Compound	Symmetry	Case	Theory	Remark	Donor level (+/0) above E_v [eV]
AlN	P63mc, no. 186	Y(Al) center	ML-DFT (r2SCAN)	further charges may be stable	0.3